Surrogate-model predictions

compound & method & interface separation energy [J/m^2] \\
\hline
Pnma TiB (001)/P4/mmm SrNb$_4$O$_6$ (001) interface & ML-r2SCAN+rVV10 & 3.03 \\
P6$_2$22 NbSi$_2$ (10$\bar{1}$0)/Fm$\bar{3}$m HfN (100) interface & ML-r2SCAN+rVV10 & 2.71 \\
P6$_3$/mmc PtSn (10$\bar{1}$0)/Pm$\bar{3}$m NiAl (110) interface & ML-r2SCAN+rVV10 & 2.29 \\
R$\bar{3}$m SrZrN$_2$ (10$\bar{1}$4)/P4/nmm AgLaOS (102) interface & ML-r2SCAN+rVV10 & 0.99 \\
P6$_3$/mmc Cd (10$\bar{1}$0)/Fm$\bar{3}$m ErSb (100) interface & ML-r2SCAN+rVV10 & 0.94 \\
Fm$\bar{3}$m Rh (100)/Fm$\bar{3}$m Pd (111) interface & ML-r2SCAN+rVV10 & 4.26 \\
Fd-3m LaPt2(100) on Pnnm NiSb2(010) & ML-r2SCAN+rVV10 & 2.25 \\
Fm$\bar{3}$m Al (110)/P4/mmm Ba$_2$Nb$_5$O$_9$ (001) interface & ML-r2SCAN+rVV10 & 1.12 \\